Approximate values: calculated results with some random noise added.

The approximate HSE06 number for the trap level Et − Ev (2-/3-) of W on Hf's site next to a vacancy of O in HfZrO4 (Pc, an ordered alloy) (remark: some electrons of W_Hf–v_O(-3) may be the host's own) is 5.12 eV.
Applied to a N-for-O substitution next to an In-for-Sn substitution in α-SnO, approximate r2SCAN gives the trap level Et − Ev (-/2-) as 0.33 eV.
Approximate HSE06 | a vacant In site next to a Hf-for-In substitution in ZnGaInO4 (P2/m, compositionally ordered alloy) (remark: Hf_In–v_In can rearrange into a lower defect) | trap level Et − Ev (-/2-) | 1.38 eV
In approximate r2SCAN, the trap level Et − Ev (+/-) associated with a Mg-for-Ga substitution next to a Be-for-Ga substitution in wurtzite GaN (P63mc) (remark: the host may rearrange around Be_Ga–Mg_Ga(+1)) is about -0.10 eV.
In the case of a vacant O site next to a F-for-O substitution in bixbyite In2O3 (Ia-3), the trap level Et − Ev (3+/2+) from approximate PBE0 is 3.0 eV.
The trap level Et − Ev (+/0) that approximate r2SCAN assigns to a Sc-for-Hf substitution next to a Ga-for-Hf substitution in ordered Hf0.5Zr0.5O2 (Pc, compositionally ordered alloy) (remark: the host may rearrange around Ga_Hf–Sc_Hf(+1); a lower state of Ga_Hf–Sc_Hf(+1) may be missing; the host may rearrange around Ga_Hf–Sc_Hf(0)) is 0.25 eV.
For the trap level Et − Ev (0/-) of C on N's site next to a vacancy of N in β-Si3N4 (P63/m), approximate r2SCAN yields 2.9 eV.
For a Ti-for-Si substitution next to a P-for-Si substitution in β-Si3N4 (remark: some electrons of P_Si–Ti_Si(-3) may be the host's own), the approximate HSE06 trap level Et − Ev (2-/3-) is about 5.59 eV.
Note on a vacant O site next to an Al-for-Zr substitution in monoclinic ZrO2 (P21/c): trap level Et − Ev (2+/+) with approximate r2SCAN is about 0.20 eV.
System: a Zn-for-Ga substitution next to a Si-for-As substitution in zinc-blende GaAs (F-43m); functional: approximate r2SCAN; trap level Et − Ev (-/2-): 0.79 eV.
The approximate r2SCAN result for the trap level Et − Ev (2+/+) of a C-for-O substitution in polar orthorhombic HfO2 (Pca21) is 2.70 eV.
Density functional theory with approximate r2SCAN puts the trap level Et − Ev (+/0) for a Lu-for-Hf substitution next to a Lu-for-Hf substitution in baddeleyite-type HfO2 (remark: the host may rearrange around Lu_Hf–Lu_Hf(+1); a lower state of Lu_Hf–Lu_Hf(+1) may be missing; the host may rearrange around Lu_Hf–Lu_Hf(0)) at 0.29 eV.
Result for B on Mg's site next to F on O's site in MgO (Fm-3m) (remark: B_Mg–F_O can rearrange into a lower defect), approximate PBE0 level, trap level Et − Ev (0/-): about 6.6 eV.
Result for a vacant Al site next to a Be-for-Al substitution in w-AlN (remark: Be_Al–v_Al(+2) can rearrange into a lower defect; the host may rearrange around Be_Al–v_Al(+2); Be_Al–v_Al(+1) can rearrange into a lower defect; the host may rearrange around Be_Al–v_Al(+1); Be_Al–v_Al can rearrange into a lower defect), approximate HSE06 level, trap level Et − Ev (2+/+): about 1.34 eV.
In approximate PBE0, the trap level Et − Ev (4+/3+) associated with a N-for-O substitution next to a La-for-Zr substitution in ZrSiO4 (I41/amd) (remark: La_Zr–N_O(+4) may not be converged; La_Zr–N_O(+3) may not be converged; the host may rearrange around La_Zr–N_O(+3); the host may rearrange around La_Zr–N_O(+4)) is about 1.6 eV.
Based on approximate HSE06, the trap level Et − Ev (3+/2+) for a Si-for-In substitution next to a Si-for-In substitution in bixbyite In2O3 is estimated at about 0.4 eV.
